Estimated by a model fitted to DFT

Task: estimate the ML-predicted HSE06 result for a Br_O-Fe_Al pair in alpha-aluminum(III) oxide (space group R-3c) (remark: shallow levels aren't counted).
Answer: (2-/3-) charge transition level above the VBM 7.99 eV

Q: What does ML-estimated HSE06 give for an Al_Si-F_i pair in 4H-carborundum (space group P6_3mc)?
A: The pair binding energy for Al_Si[1-] + F_i[1-] → (Al_Si-F_i)[2-] (energy released on pairing) is -0.27 eV.

Task: estimate the estimated HSE06 result for a Cu_Hf-La_Hf pair in monoclinic hafnium(IV) oxide.
Answer: pair binding energy for neutral defects (energy released on pairing) 1.47 eV